Output of a DFT surrogate for materials that may not exist (not simulated directly)

Crystal & Method & Remark & Static k value \\
\hline
amorphous In–Te–Se (68 at.% In, 20 at.% Te and 12 at.% Se) & ML-r2SCAN meta-GGA & a learned potential made the glass & 30.0 \\
amorphous B0.82C0.18:H (11 at.% H, mass density 2.123 g cm⁻³) & ML-r2SCAN meta-GGA & a learned potential made the glass & 13.6 \\
amorphous Zr0.54Nb0.21Ta0.18Si0.07Ox & ML-r2SCAN meta-GGA & a learned potential made the glass & 20.6 \\
amorphous Ca0.74Ti0.26Ox & ML-r2SCAN meta-GGA & a learned potential made the glass & 15.2 \\
amorphous Ge–Si–Se (7 at.% Ge, 23 at.% Si and 70 at.% Se) & ML-r2SCAN meta-GGA & a learned potential made the glass & 6.13 \\
amorphous Sn0.53Hf0.22Nb0.14Si0.11Ox & ML-r2SCAN meta-GGA & a learned potential made the glass & 14.7 \\
amorphous Si21Ti53Se26 & ML-r2SCAN meta-GGA & a learned potential made the glass & 16.7 \\
amorphous silicon-carbon (79 at.% Si and 21 at.% C, mass density 2.257 g cm⁻³) & ML-r2SCAN meta-GGA & a learned potential made the glass & 17.1 \\